These calculated values have been blurred a little, so none is exact

## wurtzite GaN in P63mc, Zn at a Ga site beside a Sn_Ga substitution
approximate HSE06 results
complex binding energy with E_F at mid-gap: 0.48 eV

## bixbyite Y2O3, Al in place of one Y atom paired with a vacancy on the O site
approximate HSE06 results
complex binding energy, Al_Y(0) + v_O(0) → Al_Y–v_O(0): 0.4 eV

## zinc-blende GaAs in F-43m, complex of copper substituting for gallium and a hydrogen atom at an interstitial site
approximate HSE06 results
ε(0/-1) above the valence band maximum: 0.4 eV

## bulk hexagonal BN, interstitial Br with charge +1
approximate HSE06 results
hopping barrier for long-range diffusion (within the (0 0 1) plane): 1.03 eV

## monoclinic HfO2, substitutional C on the O site as a nearest neighbour of one La atom in place of a host Hf atom
approximate HSE06 results
binding energy, neutral complex from neutral partners: 2.85 eV

## zinc-blende SiGe in F-43m, substitutional P on the Ge sublattice next to a H interstitial, an ordered alloy
approximate HSE06 results
remark: at or just beyond a band edge in HSE06
(+2/0) level measured from the valence band maximum: -0.11 eV

## HfZrO4 in Pc, interstitial H atom as a nearest neighbour of Sc occupying one Hf site, an ordered alloy
approximate HSE06 results
remark: the host may rearrange around Sc_Hf(+1)
binding energy (positive if they attract) (Fermi level at the host's own trapped hole's level): 0.07 eV

## GaSb in F-43m, Zn on interstitial sites in charge state 0, zinc-blende
approximate HSE06 results
remark: At the lowest form or the saddle a carrier is only weakly bound, and spreads over much of the supercell
hopping barrier for long-range diffusion (in all three dimensions): 1.51 eV

## MgO, Ge interstitial in the 0 charge state, rock-salt
approximate HSE06 results
long-range migration barrier (within the (1 1 1) plane): 0.38 eV

## 4H-SiC, B on C's site next to Si on C's site
approximate HSE06 results
energy of the 0/-1 transition above the valence band top: 1.27 eV

## bixbyite In2O3, C on O's site
approximate HSE06 results
remark: the host may rearrange around C_O(+4)
+4/+2 level, VBM-referenced: 2.94 eV

## hexagonal La2O3 in P-3m1, complex of Sr occupying one La site and one Sr atom in place of a host La atom at nearest-neighbour separation
approximate HSE06 results
remark: the host may rearrange around Sr_La–Sr_La(0)
binding energy (positive if they attract) (between neutral defects): 2.02 eV